# ML estimates

[ML-r2SCAN] Ni4Mn2Zn3 in C2/m: maximum plasma frequency = 5.70 eV
[ML-r2SCAN+rVV10] monoclinic Cs3SrU2Se6 in C2/m, monoclinic: maximum plasma frequency = 0.45 eV
[ML-r2SCAN] monoclinic BaMg5FeSn6Pd15 in P2/m, monoclinic: maximum plasma frequency = 4.47 eV
[ML-r2SCAN] orthorhombic ZrSb14Nb in Cmmm, orthorhombic: maximum plasma frequency = 3.64 eV
[ML-r2SCAN] orthorhombic LaMg2Ni in Cmcm, orthorhombic: maximum plasma frequency = 3.95 eV
[ML-r2SCAN] tetragonal Ce2ScGaO in P4/mmm, tetragonal: maximum plasma frequency = 2.78 eV
[ML-r2SCAN] orthorhombic LaY2Pt in Cmcm, orthorhombic: maximum plasma frequency = 2.74 eV
[ML-r2SCAN] tetragonal Pt7SnFe2 in I4/mmm, tetragonal: maximum plasma frequency = 3.79 eV
[ML-r2SCAN] tetragonal Sr2Ru6As5 in I4/mmm, tetragonal: maximum plasma frequency = 3.63 eV
[ML-r2SCAN] BaMg3Pd2 in P6/mmm: maximum plasma frequency = 5.53 eV
[ML-r2SCAN] orthorhombic Ba3ZrSn2Ge2Pd6 in Pnma, orthorhombic: maximum plasma frequency = 3.16 eV
[ML-r2SCAN] tetragonal Ca2Mg5Sn3Bi2Pd6 in I4/mmm, tetragonal: maximum plasma frequency = 4.81 eV
[ML-r2SCAN] rhombohedral Sc4W2Cu in R-3m, rhombohedral: maximum plasma frequency = 3.20 eV
[ML-r2SCAN] tetragonal Y4Ge3Zn in P4/mmm, tetragonal: maximum plasma frequency = 3.02 eV
[ML-r2SCAN] monoclinic CuZn5 in C2/m, monoclinic: maximum plasma frequency = 8.91 eV
[ML-r2SCAN] Sc2Ni3Zn9 in C2/c: maximum plasma frequency = 4.06 eV
[ML-r2SCAN] hexagonal Ti6RuSn2 in P-62m, hexagonal: maximum plasma frequency = 2.84 eV
[ML-r2SCAN+rVV10] monoclinic Sr6AgN3 in P2_1/m, monoclinic: maximum plasma frequency = 2.08 eV
[ML-r2SCAN+rVV10] Sc3Zn6Si4Se20 in C2/m: maximum plasma frequency = 1.43 eV
[ML-r2SCAN] ScAgP in Pnma: maximum plasma frequency = 3.13 eV
[ML-r2SCAN] monoclinic Sb6N5F in C2/m, monoclinic: maximum plasma frequency = 1.79 eV
[ML-r2SCAN] orthorhombic YCu5Rh7 in Imm2, orthorhombic: maximum plasma frequency = 3.42 eV
[ML-r2SCAN] tetragonal RuBeGe in P4/nmm, tetragonal: maximum plasma frequency = 2.35 eV
[ML-r2SCAN] monoclinic ordered La3NSe1.5S0.5 in C2/m, monoclinic: maximum plasma frequency = 3.04 eV